Approximate values from a learned model

formula & symmetry & method & result \\
\hline
Gd(SO₄)Cl & P2₁/c & ML-r2SCAN meta-GGA & hole effective mass mh* 3.00 m_e \\
MnH2Br4 & C2/m & ML-r²SCAN+U+rVV10 & CBM effective mass 1.64 m_e \\
Pt(001) bonded to diamond-type C(110) & - & ML-r²SCAN+rVV10 with HSE06 band edges & φBn 3.99 eV \\
intermetallic La₃Ni₂Pd₂Co₄ & Immm & ML-r2SCAN meta-GGA & bare plasma frequency ωpl 2.16 eV \\